Learned estimates of DFT results for real and hypothetical materials (not simulated directly):

| Compound | Symmetry | System | Theory | Remark | Result |
|---|---|---|---|---|---|
| Cs4Sr3Fe3Ag2I15F3 | P1 | at 300 K | ML-r2SCAN+U | - | κ_lat without phonon-isotope scattering 0.25 W/mK |
| a-Co-Hf-P (7 at.% Hf and 3 at.% P, balance Co) | - | - | ML-DFT-r2SCAN | a learned potential made the glass | formation energy 0.0 eV atom⁻¹ |
| Ag2Cd3SiTe3S3 | P1 | - | ML-DFT-r2SCAN | - | G-modulus 16 GPa |
| Ga3Co15Ni2 | Pm-3m | - | ML-DFT-r2SCAN | - | orientation-averaged linear expansion coefficient α(300 K) 12 ppm/°C |
| AgBi3 | P-3m1 | (11-21)-oriented surface | ML-DFT-r2SCAN | - | surface energy 0.4 J/m^2 |
| CaMgAl4O8 | P-1 | - | ML-DFT-r2SCAN | - | bulk elastic modulus 118 GPa |
| Au2RuTe3 | Cm | Au interstitial migration, path: the easiest | ML-r2SCAN on a learned potential's paths | - | barrier height for migration 0.3 eV |
| amorphous K58W42 oxide | - | - | ML-r2SCAN+rVV10 | a learned potential made the glass | elastic modulus 26 GPa |